A fitted model's guesses for real and hypothetical materials (not first-principles results):

compound	symmetry	case	functional	remark	result
junction between AlAs$_{0.4375}$Sb$_{0.5625}$ and Ge, coherently strained to (001)-oriented Al$_{0.9375}$Ga$_{0.0625}$As	-	-	ML-HSE06 with spin–orbit coupling	this method failed a lab check	electron barrier from the first layer into the second 0.08 eV
triclinic SrCaCo(AsSe$_4$)$_2$	P$\bar{1}$, #2	T = 300 K	ML-r2SCAN+U	-	isotopically pure lattice thermal conductivity 0.54 W/(m K)
amorphous titanium silicon aluminum oxide (Si/(Ti+Si+Al) = 0.21, Al/(Ti+Si+Al) = 0.11)	-	-	ML-r2SCAN+rVV10	a learned potential made the glass	formation energy -3.20 eV/atom
Ti-ended Ti$_2$AlN (0001) with a Ni (001) overlayer	-	-	ML-r2SCAN+rVV10	this method failed a lab check	work of separation 5.79 J/m²
1L-SnO/PtCa$_2$ interface	-	-	ML-r2SCAN+rVV10	-	unrelaxed work of separation 0.90 J/m²
(Ba,In)O$_x$-inserted amorphous SiO$_2$/HfO$_2$ (inserted cations: 75% Ba, 25% In)	-	-	ML-r2SCAN	a learned potential made the glass; this method failed a lab check; the HfO2 is largely crystalline	threshold shift -1.149 V
RhIn/c-BN (001) interface	-	-	ML-r2SCAN with HSE06 band edges	this method failed a lab check	electron barrier 3.52 eV
trigonal NaInPaCl$_6$ (sodium indium protactinium chloride)	P$\bar{3}$1c, #163	-	ML-r2SCAN+rVV10	-	electron effective mass 33 electron masses
rhombohedral Bi$_4$PoTe$_4$Se	R3m, #160	point defect $\mathrm{Po_{Se}}$	ML-r2SCAN+rVV10 with HSE06 band edges	further charges may be stable	transition level above valence band (+1/0) 0.01 eV
a-Ge-Te-Se-Sb (37 at.% Te, 14 at.% Se and 12 at.% Sb, balance Ge)	-	-	ML-r2SCAN	a learned potential made the glass	static dielectric constant 32.4
amorphous magnesium aluminum tantalum oxide (Al/(Mg+Al+Ta) = 0.4, Ta/(Mg+Al+Ta) = 0.17)	-	-	an ML model of a learned potential	-	density 4.29 g/cm³
Mo2V3P4	P21/c	(102) surface	ML-r2SCAN	-	work function 4.40 eV
a-TaSiLaON (16.9 at.% Ta, 12.6 at.% Si, 3.7 at.% La, 54.1 at.% O and 12.7 at.% N)	-	-	an ML model of a learned potential	-	density 5.65 g/cm³
trigonal Rb$_2$PtC$_2$ (10$\bar{1}$0)/cubic NaCl (100) junction	-	-	ML-r2SCAN+rVV10	this method failed a lab check	work of separation 0.17 J/m²
bilayer PdOS	-	-	ML-r2SCAN+rVV10	this method failed a lab check	work of separation 0.397 J/m²
4H-SiC covered by a-Tm$_{0.8}$Nb$_{0.2}$O$_{1.7}$	-	-	ML-r2SCAN with hybrid band edges	a learned potential made the glass; this method failed a lab check; 4f levels left out	electron barrier -0.02 eV
cubic Pt (100) on orthorhombic CdP$_2$ (010)	-	-	ML-r2SCAN+rVV10 with HSE06 band edges	this method failed a lab check	electron barrier 1.25 eV
orthorhombic Zr$_6$OC$_2$	Pnnm, #58	-	ML-r2SCAN	-	phonon-limited resistivity at 300 K 117 μΩ cm
Ti2Ni2GaSb	I-42d	Te on Sb's site, in the growth that favours it most	ML-r2SCAN with HSE06 band edges	further charges may be stable	formation energy with Fermi level in mid gap -0.05 eV
HgBr2	Pnma	Br migration by the interstitial mechanism, charge: -1, path: the easiest	ML-r2SCAN+rVV10 on a learned potential's paths	-	migration barrier 0.24 eV
(210)-oriented cubic Mn-Mg-Sn compound MnMgSn surface	F$\bar{4}$3m, #216	-	ML-r2SCAN	-	surface energy 0.92 J/m²
cubic Nb$_3$Te (111) on orthorhombic Al$_2$TiO$_5$ (010)	-	-	ML-r2SCAN+rVV10 with HSE06 band edges	this method failed a lab check	electron barrier 0.46 eV
amorphous tellurium aluminum silicon oxide (Al/(Te+Al+Si) = 0.32, Si/(Te+Al+Si) = 0.08)	-	-	ML-r2SCAN+rVV10	a learned potential made the glass	density 4.64 g/cm³
hexagonal titanium (Ti)	P6$_3$/mmc, #194	dilute Sn solute	ML-r2SCAN	-	heat of solution from its element -1.10 eV